Approximate values from a learned model for real and hypothetical materials (not calculations).

## Mg3ClCu3 in C2/m
ML-r²SCAN, from the Fermi surface results
average plasma frequency: 4.82 eV

## Mg-terminated KMgF3 (001)–RuAl (110) interface
ML-r²SCAN+rVV10 with HSE06 band edges results
n-type barrier height: 4.43 eV

## rhombohedral Ag1 F8 K5 in R-3m
ML-r2SCAN meta-GGA results
average electron effective mass: 15.0 m_0

## rhombohedral I6 K4 Pb1 in R-3c
ML-r²SCAN+rVV10 results
remark: without LO-TO splitting
ω_max(Γ): 129 1/cm